{"formula": "ScKCaSe3", "sg": "P21/m, monoclinic", "xc": "ML-r2SCAN+rVV10", "G-modulus [GPa]": 25.1}